Q: What does ML-r2SCAN+rVV10 give for the (20-3) surface of MgB4O5(OH)4·7H2O (P-1)?
A: The ionization energy is 6.45 eV.

Task: estimate the ML-r²SCAN result for Y2Au (I4/mmm).
Answer: estimated band gap 0.00 eV

Task: estimate the ML model of a learned potential result for glassy Ge0.28Si0.13Se0.59.
Answer: density 4.02 g/cm³

Task: estimate the ML-r²SCAN result for Ta2Co2Rh (P4/mbm).
Answer: shear modulus 112 GPa